P₁₇H₁₄N₂O₄ in P1̄, triclinic was studied in ML-r2SCAN+rVV10, where its average volume per atom equals 14.6 Å³ per atom.
Within ML-r2SCAN, K3Tl3HgF8 in R-3m is found to have an average volume per atom of 21.4 Å³ per atom.
Cs₂Pd₄SiSb₃ in C2/m, monoclinic was studied in ML-r2SCAN, where its average volume per atom equals 27.9 Å³ per atom.
Na₂V₂O₃F₆ in P2₁2₁2₁, orthorhombic was studied in ML-r2SCAN, where its average volume per atom equals 12.8 Å³ per atom.
Within ML-r2SCAN+U+rVV10, Sr4Fe2NCl9 in I-42m is found to have an average volume per atom of 23.8 Å³ per atom.
Within ML-r2SCAN, Sc₆RhPd₂ in P2₁/c, monoclinic is found to have an average volume per atom of 20.6 Å³ per atom.
Ca₂Y₅Zn₄Ag₅ in Imm2, orthorhombic was studied in ML-r2SCAN, where its average volume per atom equals 23.3 Å³ per atom.
Within ML-r2SCAN+rVV10, FrSb₄O₆I in P6/mmm, hexagonal is found to have an average volume per atom of 22.0 Å³ per atom.
TiNb₃Hg in P4/nmm, tetragonal was studied in ML-r2SCAN, where its average volume per atom equals 18.5 Å³ per atom.
U₃NiPt in C2/m, monoclinic was studied in ML-r2SCAN, where its average volume per atom equals 19.8 Å³ per atom.
Within ML-r2SCAN+rVV10, ordered NaTl₂In₀.₇₅Ga₀.₂₅Br₄ in P2/m, monoclinic is found to have an average volume per atom of 32.9 Å³ per atom.
Ca₂Pd₅Pt₄ in Fmmm, orthorhombic was studied in ML-r2SCAN, where its average volume per atom equals 18.1 Å³ per atom.